Surrogate-model predictions

We ran estimated r2SCAN on diffusion of the $\mathrm{As_{Zr}}$-$\mathrm{V_{Zr}}$ complex in tetragonal ZrO$_2$ (space group P4$_2$/nmc) (3- charge state) and found that its migration barrier is 3.04 eV.